Surrogate-model predictions

compound; functional; remark; ideal work of separation [J/m^2]
TeO2(100) grown on LuNbO4(110); ML-estimated r²SCAN+rVV10; -; 0.76
Fm-3m Cu(110) on R-3m Sr2NBr(10-14); ML-estimated r²SCAN+rVV10; this method failed a lab check: work of separation; 1.19
Ta(100) grown on Mo3Al2C(110); ML-estimated r²SCAN+rVV10; -; 4.76
PtSn2(111) grown on PtAl(111); ML-estimated r²SCAN+rVV10; -; 2.21
In(101) grown on BP(110); ML-estimated r²SCAN+rVV10; this method failed a lab check: work of separation; 1.27
BeF2(10-10) grown on AlN(10-10); ML-estimated r²SCAN+rVV10; -; 2.26
ZrB12(111) grown on Ga4GeO8(20-1); ML-estimated r²SCAN+rVV10; this method failed a lab check: work of separation; 1.25
Pt2Si(101) grown on TiRe(110); ML-estimated r²SCAN+rVV10; -; 4.08